Rough figures, taken from calculations and perturbed at random.

The approximate r2SCAN meta-GGA number for the binding energy (positive if they attract) (Li_Ga(0) + Zn_Ga(-1) → Li_Ga–Zn_Ga(-1)) of the zinc–lithium complex (Zn_{Ga}–Li_{Ga}) in monoclinic Ga2O3 is about 0.61 eV.
The binding energy (positive if they attract) (Fermi level at mid-gap) for O on N's site next to Zn on Ga's site in wurtzite GaN (P63mc), according to approximate HSE06 hybrid DFT, is 1.1 eV.
Next is the vacancy–tungsten complex (V_{Zn}–W_{In}) in GaInO4Zn (No. 10, ordered arrangement of the alloy atoms), where approximate HSE06 hybrid DFT puts the binding energy (positive if they attract) (Fermi level at the conduction band's bottom) at about 1.1 eV.
System: the zirconium–nitrogen complex (Zr_{Si}–N_{O}) in alpha-quartz O2Si (No. 154); functional: approximate PBE0; binding energy (positive if they attract) (N_O(0) + Zr_Si(0) → N_O–Zr_Si(0)): about -0.62 eV.
Next is the nitrogen–carbon complex (N_{O}–C_{Si}) in α-quartz O2Si (No. 154) (remark: the host may rearrange around C_Si–N_O(+1)), where approximate PBE0 puts the binding energy (positive if they attract) (C_Si(0) + N_O(+1) → C_Si–N_O(+1)) at 1.64 eV.
For the binding energy (positive if they attract) (Ge_Ga(+1) + Li_Ga(0) → Ge_Ga–Li_Ga(+1)) of the lithium–germanium complex (Li_{Ga}–Ge_{Ga}) in alpha-GaN, approximate r2SCAN meta-GGA yields about 0.4 eV.
For S on C's site next to interstitial C in 4H-SiC (P63mc) (remark: S_C–C_i(+3) is lower with its parts further apart; the host may rearrange around S_C–C_i(+3)), the approximate r2SCAN meta-GGA binding energy (positive if they attract) (S_C(+2) + C_i(+1) → S_C–C_i(+3)) is about -2.0 eV.
